1. fcc platinum, dilute Ir dopant: ML-r2SCAN meta-GGA dissolution energy from the elemental solute 0.07 eV
2. monoclinic Cd$_2$(TeO$_3$)(TeO$_4$) in Cm, (11$\bar{2}$) face: ML-r2SCAN meta-GGA surface formation energy 0.66 J/m2
3. tetragonal WSi$_2$(001)/tetragonal GeO$_2$(110) interface, fit 4: ML-r2SCAN+rVV10 with HSE06 band edges (remark: this method failed a lab check) electron Schottky barrier 0.34 eV
4. triclinic Cs$_2$Rb$_2$Ba$_2$ScAgS$_{10}$ in P$\bar{1}$: ML-HSE06 hybrid DFT predicted E$_{gap}$ 2.23 eV